ML-r²SCAN predicts that ZnC2O4 [P21/c] (at 300 K) has a monoisotopic lattice thermal conductivity of 2.97 W/mK. ML-r2SCAN+rVV10 predicts that the NiAl (110)/1L Bi2Te3 junction has an unrelaxed work of adhesion of 1.00 J m-2. ML-r²SCAN predicts that Y3NiBiBC [Cmmm, orthorhombic] has an unscreened plasma frequency of 3.08 eV. ML-r2SCAN with HSE06 band edges predicts that a RhSi/6H-SiC (0001) Schottky junction (remark: this method failed a lab check) has a Schottky barrier Φ_n of 1.36 eV. ML-r2SCAN+rVV10 predicts that TiGa3 (101) on LaRh2 (111) (remark: this method failed a lab check) has a W_sep of 3.33 J m-2. ML-r2SCAN+rVV10 with HSE06 band edges predicts that Pb (111) on top of LaOCl (001) (matlockite type) has a Schottky barrier Φ_n of 1.47 eV. ML-r²SCAN gives the (210) IrSbS surface [P2_13, cubic] (from the bulk band edges) an IP of 5.52 eV. ML-r2SCAN+rVV10 gives amorphous Al52Bi48 oxide (remark: a learned potential made the glass) a density ρ of 6.38 g/cc. ML-r²SCAN gives VZn3 on Si(111), with segregated O an interfacial energy σ of -0.42 J m-2. ML-r²SCAN gives Sc in Ni at 550 K a grain boundary segregation free energy of -0.95 eV. ML-r2SCAN+rVV10 with HSE06 band edges gives AlInP2 (100) [zincblende (110)] on a SrS2 (112) substrate a valence band offset (AlInP2 relative to SrS2) of -0.03 eV. ML-HSE06 predicts that a substitutional O impurity at the P site in AsP5 [Cm, monoclinic] (remark: further charges may be stable) has a (0/-) level relative to the valence band maximum of 0.25 eV.